Estimated by a model fitted to DFT

ML-estimated r2SCAN+rVV10 predicts that Ni₃Se₂ (101̄1) on LaPd₃ (100) has a work per unit area to separate the interface into two free surfaces of 2.17 J/m².

ML-estimated r2SCAN+rVV10 gives Cs₂S (101) on AlInN₂ (010) [wurtzite (10-10)] a work per unit area to separate the interface into two free surfaces of 0.83 J/m².

ML-estimated r2SCAN+rVV10 predicts that triclinic HfZrO₄ (001) [baddeleyite (001)] on Cs₂S (100) has a work per unit area to separate the interface into two free surfaces of 0.46 J/m².

ML-estimated r2SCAN+rVV10 gives Tl (101̄1) on trigonal La₂O₃ (0001) (remark: this method failed a lab check: work of separation) a work per unit area to separate the interface into two free surfaces of 0.46 J/m².

ML-estimated r2SCAN+rVV10 predicts that Zn (0001)/PtSi (011) (remark: this method has passed no lab check, and failed one on pairs that react) has a reversible work per unit area to separate the interface into two free surfaces of 1.68 J/m².

ML-estimated r2SCAN+rVV10 predicts that Cu (111)/TaSi₂ (112̄1) (remark: this method has passed no lab check, and failed one on pairs that react) has a reversible work per unit area to separate the interface into two free surfaces of 3.44 J/m².

ML-estimated r2SCAN+rVV10 gives V₃S (110) on Na (100) a work per unit area to separate the interface into two free surfaces of 0.95 J/m².

ML-estimated r2SCAN+rVV10 gives Nb₂AlC (0001) on Pt₃Te₄ (0001) a work per unit area to separate the interface into two free surfaces of 2.72 J/m².

ML-estimated r2SCAN+rVV10 predicts that TiSi₂ (010) (Cmcm) on LuRh₂ (111) has a work per unit area to separate the interface into two free surfaces of 4.87 J/m².

ML-estimated r2SCAN+rVV10 gives Cu (111) on CaMg₂N₂ (101̄1) (remark: this method failed a lab check: work of separation) a work per unit area to separate the interface into two free surfaces of 1.28 J/m².

ML-estimated r2SCAN+rVV10 predicts that Pnma Ca2SiO4(100) on Pm-3m KMgH3(110) has a work per unit area to separate the interface into two free surfaces of 0.77 J/m².

ML-estimated r2SCAN+rVV10 gives NbSe₂ (0001) on TaRu (101) a work per unit area to separate the interface into two free surfaces of 2.34 J/m².

ML-estimated r2SCAN+rVV10 gives tetragonal YSi₂ (001) on NbRu (101) a work per unit area to separate the interface into two free surfaces of 3.64 J/m².

ML-estimated r2SCAN+rVV10 gives YH₂ (111) on BaMg₂P₂ (0001) (remark: this method failed a lab check: work of separation) a work per unit area to separate the interface into two free surfaces of 0.91 J/m².

ML-estimated r2SCAN+rVV10 gives Pnma SrGd2O4(001) on P-3m1 Pr2O2S(0001) a work per unit area to separate the interface into two free surfaces of 1.07 J/m².

ML-estimated r2SCAN+rVV10 gives YGe₃ (010) on Ru₅Si₃ (100) a work per unit area to separate the interface into two free surfaces of 3.81 J/m².

ML-estimated r2SCAN+rVV10 gives Cu₃TaTe₄ (100) on Cu₂ZnSiTe₄ (001) a work per unit area to separate the interface into two free surfaces of 0.82 J/m².

ML-estimated r2SCAN+rVV10 predicts that ZrRh₃ (110) on PrScO₃ (100) (remark: this method failed a lab check: work of separation) has a work per unit area to separate the interface into two free surfaces of 2.28 J/m².

ML-estimated r2SCAN+rVV10 gives Pmmn Cu3Al(021) on C2/m As2Te3(100) (remark: this method failed a lab check: work of separation) a work per unit area to separate the interface into two free surfaces of 1.13 J/m².

ML-estimated r2SCAN+rVV10 gives Ti (0001)/Mo₂B (101) (remark: this method has passed no lab check, and failed one on pairs that react) a reversible work per unit area to separate the interface into two free surfaces of 5.17 J/m².

ML-estimated r2SCAN+rVV10 predicts that R-3m RbHoSe2(0001) on P41212 SiO2(101) has a work per unit area to separate the interface into two free surfaces of 0.53 J/m².

ML-estimated r2SCAN+rVV10 gives tetragonal YSi₂ (103) on Y₂C (0001) a work per unit area to separate the interface into two free surfaces of 2.2 J/m².

ML-estimated r2SCAN+rVV10 gives AuSn (101̄1) on SrMg₂N₂ (0001) (remark: this method failed a lab check: work of separation) a work per unit area to separate the interface into two free surfaces of 1.22 J/m².

ML-estimated r2SCAN+rVV10 gives NbB₂ (101̄1) on TiO₂ (110) (P4₂/mnm) (remark: this method failed a lab check: work of separation) a work per unit area to separate the interface into two free surfaces of 1.05 J/m².